Compound & Space group & System & Functional & Remark & Result \\
\hline
Cd$_{4}$Zn$_{11}$Co$_{2}$SnS$_{18}$ & P3m1 & - & ML-r2SCAN & - & bulk modulus 69 GPa \\
junction between β-Ga$_{1.5}$In$_{0.5}$O$_{3}$ and β-Ga$_{1.75}$In$_{0.25}$O$_{3}$ grown on β-Ga$_{2}$O$_{3}$(001) & - & - & an ML model of a dielectric-dependent hybrid+SOC & this method failed a lab check & electron barrier from the first layer into the second 0.2 eV \\
Be2B2O5 & Cc & - & ML-r2SCAN & - & electronic permittivity 2.9 \\
Cs3ZnH5 & Pm & - & ML-r2SCAN and HSE06 & - & static dielectric constant 8 \\
a-GeTeSe (atomic ratio Ge:Te:Se = 34:11:55) & - & - & an ML model of a learned potential & - & density 4.3 g/cm³ \\
ThCo$_{4}$Ga & P$\bar{6}$m2 & - & ML-r2SCAN & - & estimated band gap 0.0 eV \\
a-Si$_{25.2}$Al$_{7.3}$B$_{2.4}$O$_{65}$ & - & - & ML-r2SCAN+rVV10 & a learned potential made the glass & Young's modulus 69 GPa \\
BiAu$_{5}$ & Cm & - & ML-r2SCAN+rVV10 & - & plasma frequency 5.2 eV \\
Ni$_{2}$InGaTe$_{2}$S$_{2}$ & C2 & neutral S monovacancy (V$_{S}$), S-rich & ML-r2SCAN+rVV10 & - & formation energy 2.5 eV \\
a-Hf–Zr–O–N (23.6 at.% Hf, 13.9 at.% Zr, 37.5 at.% O and 25 at.% N) & - & - & ML-r2SCAN with HSE06's shift & a learned potential made the glass; this method failed a lab check & estimated Tauc gap 3.3 eV \\
Bi$_{3}$As$_{2}$Au$_{5}$O$_{10}$ & C2 & - & ML-r2SCAN & - & mean electron effective mass 0.6 electron masses \\
Ba$_{3}$Al$_{6}$SiGe$_{3}$ & Cm & - & ML-r2SCAN & - & mean linear thermal expansion at 300 K 14 ppm/K \\